Estimates for ideal, clean interfaces

Pm-3m NdZn (100)/C2/m AlNbO4 (20-1) interface by ML-r2SCAN+rVV10 (remark: this method failed a lab check: work of separation) → work of separation 2.03 J/m²
Fm-3m Co2FeAl (111)/I-42d AgAlSe2 (110) interface by ML-r2SCAN+rVV10 (remark: this method failed a lab check: work of separation) → work of separation 2 J/m²